Surrogate-model predictions

Formula & Functional & Remark & Result \\
\hline
cubic Ba$_{3}$SnO(111)/tetragonal Ta$_{2}$Ni(211) & ML-predicted r²SCAN+rVV10 & - & ideal work of separation (W$_{sep}$) 2.34 J/m^2 \\
Pmmn RuB2(100) on P63/mmc Ti(10-10) & ML-predicted r²SCAN+rVV10 & - & ideal work of separation (W$_{sep}$) 6.1 J/m^2 \\
hexagonal Ti$_{3}$Se$_{4}$(10$\bar{1}$0)/trigonal neodymium oxysulfide (0001) & ML-predicted r²SCAN+rVV10 & this method failed a lab check: work of separation & ideal work of separation (W$_{sep}$) 1.07 J/m^2 \\
cubic TmTl(111)/monoclinic niobium diantimonide (001) & ML-predicted r²SCAN+rVV10 & - & ideal work of separation (W$_{sep}$) 2.53 J/m^2 \\
hexagonal niobium diselenide (0001)/cubic germanium telluride (100) & ML-predicted r²SCAN+rVV10 & this method failed a lab check: work of separation & ideal work of separation (W$_{sep}$) 0.44 J/m^2 \\
cubic HoHg(110)/hexagonal zinc(10$\bar{1}$0) & ML-predicted r²SCAN+rVV10 & - & ideal work of separation (W$_{sep}$) 1.92 J/m^2 \\
cubic potassium manganese fluoride (111)/orthorhombic lanthanum indate (110) & ML-predicted r²SCAN+rVV10 & - & ideal work of separation (W$_{sep}$) 1.86 J/m^2 \\
monoclinic hafnium tritelluride (001)/orthorhombic Bi$_{2}$Al$_{4}$O$_{9}$(100) & ML-predicted r²SCAN+rVV10 & this method failed a lab check: work of separation & ideal work of separation (W$_{sep}$) 0.25 J/m^2 \\
tetragonal Ba$_{2}$ZrO$_{4}$(001)/cubic lithium antimonide (100) & ML-predicted r²SCAN+rVV10 & - & ideal work of separation (W$_{sep}$) 1.1 J/m^2 \\
Pm-3m LaPd3(100) on Imm2 Cu2GeTe3(010) & ML-predicted r²SCAN+rVV10 & - & ideal work of separation (W$_{sep}$) 1.82 J/m^2 \\
P21/m Bi2In4S9(001) on Pnma YF3(010) & ML-predicted r²SCAN+rVV10 & - & ideal work of separation (W$_{sep}$) 0.52 J/m^2 \\
hexagonal SrPd$_{5}$(10$\bar{1}$0)/cubic titanium carbide (100) & ML-predicted r²SCAN+rVV10 & - & ideal work of separation (W$_{sep}$) 2.46 J/m^2 \\
tetragonal zirconium germanate (001)/cubic magnesium oxide (100) & ML-predicted r²SCAN+rVV10 & - & ideal work of separation (W$_{sep}$) 0.73 J/m^2 \\
Os(0001) on AlN(11−20) (wurtzite structure) & ML-predicted r²SCAN+rVV10 & this method failed its lab check & separation work 2.27 J/m^2 \\
indium(101)–dinickel silicide (101) interface & ML-predicted r²SCAN+rVV10 & this method has passed no lab check, and failed one on pairs that react & separation work 2.06 J/m^2 \\
rhombohedral RbHoO$_{2}$(10$\bar{1}$4)/orthorhombic zinc monoarsenide (100) & ML-predicted r²SCAN+rVV10 & - & ideal work of separation (W$_{sep}$) 0.6 J/m^2 \\
TiN(001) on Li2O(110) (antifluorite structure) & ML-predicted r²SCAN+rVV10 & this method failed a lab check: a work of adhesion's change between two substrates & separation work 0.89 J/m^2 \\
Fm-3m Co(100) on P3221 SiO2(10-11) & ML-predicted r²SCAN+rVV10 & this method failed a lab check: work of separation & ideal work of separation (W$_{sep}$) 2.11 J/m^2 \\
orthorhombic BiTi$_{8}$O$_{7}$(010)/trigonal titanium disulfide (0001) & ML-predicted r²SCAN+rVV10 & this method failed a lab check: work of separation & ideal work of separation (W$_{sep}$) 1.23 J/m^2 \\
cubic nickel disilicide (111)/rhombohedral NaHoS$_{2}$(0001) & ML-predicted r²SCAN+rVV10 & this method failed a lab check: work of separation & ideal work of separation (W$_{sep}$) 0.4 J/m^2 \\
cubic triiron silicide (111)/orthorhombic chromium tetraboride (001) & ML-predicted r²SCAN+rVV10 & - & ideal work of separation (W$_{sep}$) 4.58 J/m^2 \\
Fd-3m Ge(100) on P-4m2 AlGaAs2(001) [zincblende (100)] & ML-predicted r²SCAN+rVV10 & - & ideal work of separation (W$_{sep}$) 1.09 J/m^2 \\
potassium(110)–SrVO$_{3}$(110) interface & ML-predicted r²SCAN+rVV10 & this method has passed no lab check, and failed one on pairs that react & separation work 0.83 J/m^2 \\
I4/mmm MoSi2(001) on Fm-3m LiBr(100) & ML-predicted r²SCAN+rVV10 & this method failed a lab check: work of separation & ideal work of separation (W$_{sep}$) 0.34 J/m^2 \\